compound; functional; remark; result
amorphous Ge28.2W3.8O67.9; ML-DFT-r2SCAN; a learned potential made the glass; ΔE_form -2.13 eV per atom
amorphous Si78B22 oxynitride with 50% N; ML-r2SCAN+rVV10; a learned potential made the glass; per-atom formation energy -1.84 eV per atom